To the reader: each result here is what a machine-learned model estimates the named functional would give, not a calculation or measurement. Some random noise has been added.

Our ML-r2SCAN+rVV10 estimate of the impurity-modified work of separation for Zn(0001) on W-terminated WC(0001) with F at 0.44 monolayer coverage between them (remark: this method has passed no lab check, and failed one on pairs that react) is about 0.90 J m-2.
For a layer of Co(0001) on a substrate of MgGa$_{2}$O$_{4}$(001) with Mg impurities at 5.8e14 cm⁻² sandwiched between them (remark: not checked against measurements), the impurity-modified work of separation at the ML-r2SCAN level of theory is 1.87 J m-2.
For reference, the ML-r2SCAN relaxed separation work (lower of the values for leaving the impurity on the film or on the substrate) for a layer of La(111) on a substrate of HfC(001) with C impurities at 1.3e15 cm⁻² sandwiched between them (remark: not checked against measurements) is 0.9 J m-2.
ML-r2SCAN+rVV10 | La(001) on YF$_{3}$(010) with 12.0 atoms/nm² of C trapped beneath the film (remark: this method failed a lab check: a work of adhesion's change between two substrates) | work of separation (relaxed, with the impurity staying on whichever surface gives the lower energy) | 0.8 J m-2
In the case of Ca(111) in contact with Ti-terminated Ti$_{2}$AlC(0001) across an interface containing O impurities at 4.1e14 cm⁻² (remark: not checked against measurements), the work of separation from ML-r2SCAN is about 1.8 J m-2.
In the case of the Pt(001)/NaTaO$_{3}$(120) boundary decorated with H at a dose of 6.2e14 cm^-2 (remark: this method failed a lab check: a work of adhesion's change between two substrates), the relaxed work of adhesion from ML-r2SCAN+rVV10 is 0.9 J m-2.
With exchange and correlation described by ML-r2SCAN+rVV10, the interfacial work of separation for Al(001) deposited over 3.8e14 atoms/cm² of C on MgO(001) (remark: this method failed a lab check: a work of adhesion's change between two substrates) is 0.71 J m-2.
Within the ML-r2SCAN+rVV10 approximation, the work of separation (relaxed separated slabs minus the joined interface, per unit area, with the impurity on its preferred side) for the interface between TiAl(101) and Ta$_{2}$C(01-12) containing O at 3/4 monolayer coverage (remark: this method has passed no lab check, and failed one on pairs that react) takes the value about 2.4 J m-2.
For the NiAl(110)/Sc-terminated ScB$_{2}$(11-21) interface after the addition of an amount of B equivalent to 2/3 ML (remark: this method has passed no lab check, and failed one on pairs that react), the work of separation expected from ML-r2SCAN+rVV10 is about 3.5 J m-2.
Method: ML-r2SCAN+rVV10; property: relaxed separation work; structure: the Pb(001)/Mo$_{2}$C(111) stack with 4.1 B atoms per square nanometre between the layers (remark: this method has passed no lab check, and failed one on pairs that react); value: 1.82 J m-2.
Applied to the interface between Ni(111) and VN(110) containing H at 0.58 monolayer coverage (remark: this method has passed no lab check, and failed one on pairs that react), ML-r2SCAN+rVV10 gives the relaxed film-substrate work of separation as 2.23 J m-2.
For Be(0001) on Ti-terminated TiB$_{2}$(0001) with S at 1/4 monolayer coverage where the two meet (remark: this method has passed no lab check, and failed one on pairs that react), ML-r2SCAN+rVV10 gives the work of separation (relaxed separated slabs minus the joined interface, per unit area, with the impurity on its preferred side) as about 1.21 J m-2.
The film-substrate work of separation (including relaxation, with the impurity remaining on the surface where it is more stable) for the Al(111)-on-B-terminated ZrB$_{2}$(0001) interface carrying a sheet density of 9.9e14 O atoms per cm² (remark: this method has passed no lab check, and failed one on pairs that react), according to ML-r2SCAN+rVV10, is 3.1 J m-2.
